Machine-learning estimates, not calculations

Calculations on Nb5N6 (10-10) grown on HfMo2 (100) with estimated r2SCAN+rVV10 yield a W_sep of 4.8 J/m2.

Calculations on tantalum (100) grown on thallium antimony telluride (11-20) with estimated r2SCAN+rVV10 (remark: this method failed a lab check: work of separation) yield a W_sep of 2.74 J/m2.

With estimated r2SCAN+rVV10, we obtain for trinickel phosphide (100) grown on barium oxide (100) (remark: this method failed a lab check: work of separation) a W_sep of 1.4 J/m2.

Calculations on trititanium aluminide (0001) grown on HfIr3 (111) with estimated r2SCAN+rVV10 yield a W_sep of 5.79 J/m2.

Calculations on Pd3Te2 (110) grown on NaMgAs (101) with estimated r2SCAN+rVV10 (remark: this method failed a lab check: work of separation) yield a W_sep of 0.99 J/m2.

Calculations on Pm-3m ZrRu(110) on P-6m2 TaN(10-10) with estimated r2SCAN+rVV10 yield a W_sep of 3.24 J/m2.

With estimated r2SCAN+rVV10, we obtain for pentatantalum trisilicide (211) grown on tantalum diantimonide (001) a W_sep of 3.57 J/m2.

With estimated r2SCAN+rVV10, we obtain for iridium monosilicide (101) grown on Ba2Nb5O9 (001) a W_sep of 1.73 J/m2.